# Estimates from a network trained on simulations for possibly hypothetical materials (not first-principles results)

LiNdSe$_2$ (R-3m, no. 166), (10-11) surface, from the bulk band edges
functional: ML-r²SCAN+rVV10
remark: 4f levels left out
ionization potential (IP): 5.41 eV

crystalline HfMoC2 on amorphous Al2O3
functional: ML-r2SCAN
remark: a learned potential made the glass; this method failed a lab check
EWF: 3.92 eV

aluminum containing dissolved chlorine at 600 kelvin
functional: ML-r2SCAN
ΔG$_{seg}$ (bulk → GB): -1.41 eV

62.6Ga$_2$O$_3$–30.9ZnO–6.5SnO$_2$ glass (mol%)
functional: ML-r²SCAN+rVV10
remark: a learned potential made the glass
E$_{form}$: -1.92 eV atom⁻¹

Ba$_3$ZnGe$_2$ (Pnma, no. 62)
functional: ML-r²SCAN, quasi-harmonic to first order
r²SCAN orientation-averaged coefficient of linear thermal expansion at room temperature: 17.0 ×10⁻⁶ K⁻¹

MgMn2F6 (P42/mnm), (100) surface, from the bulk band edges
functional: ML-HSE06
ionization potential (IP): 8.19 eV

In$_x$Ga$_{1-x}$As (x = 0.8125)/InAs, (001) orientation, at the in-plane lattice constant of GaSb
functional: ML-HSE06+SOC
remark: this method failed a lab check
barrier height for electrons going from In$_{0.8125}$Ga$_{0.1875}$As to InAs: 0.00 eV

MgHf$_3$N (Cmcm, no. 63), (041) surface
functional: ML-r2SCAN
surface energy per unit area: 1.77 J m-2

Y$_3$V$_2$SbP$_2$ (Pnma, no. 62)
functional: ML-PBEsol
bulk resistivity at room temperature: 117 uOhm cm

CaAgBi (P63/mmc)
functional: ML-r²SCAN+rVV10
remark: without LO-TO splitting
highest Γ-point phonon frequency: 183 cm⁻¹

Rh$_7$Ir$_3$ (C2/m, no. 12)
functional: ML-r2SCAN
estimated E$_{gap}$: 0.00 eV

MgPt$_2$Ga (Fm-3m, no. 225), (110) surface
functional: ML-r2SCAN
surface energy per unit area: 1.02 J m-2

Sc(NO3)3 (P21/c)
functional: ML-HSE06
estimated E$_{gap}$: 5.26 eV

MgRh$_2$Pb$_2$ (P-3m1, no. 164)
functional: ML-r2SCAN
estimated E$_{gap}$: 0.00 eV

ZrOs$_2$/β-Ga$_2$O$_3$(-201) stack
functional: ML-r2SCAN
interface energy: -1.39 J m-2

TiRu$_2$O$_6$ (P4$_2$/mnm, no. 136)
functional: ML-r2SCAN
remark: without LO-TO splitting
highest Γ-point phonon frequency: 754 cm⁻¹